Estimates for ideal, clean interfaces

{"compound": "film of cubic V₃Sb (110) on rhombohedral BaGeF₆ (011̄2)", "method": "ML-predicted r2SCAN+rVV10", "remark": "this method failed a lab check: work of separation", "work of separation [J/m²]": 1.58}
{"compound": "Fm-3m KCl(110) on Fd-3m Ca2Nb2O7(110)", "method": "ML-predicted r2SCAN+rVV10", "work of separation [J/m²]": 0.43}
{"compound": "film of bcc Li (100) on fcc Ac (100)", "method": "ML-predicted r2SCAN+rVV10", "work of separation [J/m²]": 1.02}
{"compound": "Ir(001) on NiSi(111) (MnP structure)", "method": "ML-predicted r2SCAN+rVV10", "remark": "this method has passed no lab check, and failed one on pairs that react", "work of separation [J/m²]": 4.89}
{"compound": "Im-3m Mo(110) on P63/mmc Mo2GaC(10-12)", "method": "ML-predicted r2SCAN+rVV10", "work of separation [J/m²]": 4.55}
{"compound": "Cd(0001) on LiF(001) (rock salt structure)", "method": "ML-predicted r2SCAN+rVV10", "remark": "this method failed a lab check: a work of adhesion's change between two substrates", "work of separation [J/m²]": 0.28}
{"compound": "film of 4H-CdBr₂ (0001) on trigonal CaCd₂As₂ (0001)", "method": "ML-predicted r2SCAN+rVV10", "work of separation [J/m²]": 0.27}
{"compound": "Cmcm YGe(001) on P4/nmm LaCuOSe(100)", "method": "ML-predicted r2SCAN+rVV10", "remark": "this method failed a lab check: work of separation", "work of separation [J/m²]": 1.32}